Machine-learning estimates, not calculations

Calculations on a film of cubic BaTe(100) on cubic Rb2O(110) with surrogate r²SCAN+rVV10 yield an ideal work of separation (W_sep) of 0.59 J/m2.

With surrogate r²SCAN+rVV10, we obtain for a film of C15 NdPt2(100) on anti-ThCr2Si2-type Gd2BiO2(001) an ideal work of separation (W_sep) of 3.22 J/m2.

With surrogate r²SCAN+rVV10, we obtain for I4/mcm Fe2B(101) on P63/mmc TaS2(0001) an ideal work of separation (W_sep) of 1.38 J/m2.

Calculations on a film of C15 ScNi2(100) on 1T-PtTe2(0001) with surrogate r²SCAN+rVV10 yield an ideal work of separation (W_sep) of 2.21 J/m2.

Calculations on Fm-3m YH2(111) on Pm-3n Nb3Sn(111) with surrogate r²SCAN+rVV10 yield an ideal work of separation (W_sep) of 2.2 J/m2.

Calculations on a film of tetragonal HfSiS(001) on orthorhombic V6Si5(010) with surrogate r²SCAN+rVV10 yield an ideal work of separation (W_sep) of 1.22 J/m2.

Calculations on Re(0001) on MoB2(10−14) (rhombohedral MoB2 type) with surrogate r²SCAN+rVV10 (remark: this method has passed no lab check, and failed one on pairs that react) yield a separation work of 4.42 J/m2.

With surrogate r²SCAN+rVV10, we obtain for a film of cubic PtAl(100) on orthorhombic SrSi6N8(100) (remark: this method failed a lab check: work of separation) an ideal work of separation (W_sep) of 2.59 J/m2.